Estimates for ideal, clean interfaces

cubic V3Ge(110) covered by hexagonal TiSe(10-10) was studied in estimated r2SCAN+rVV10, where its work of separation equals 3.23 J/m².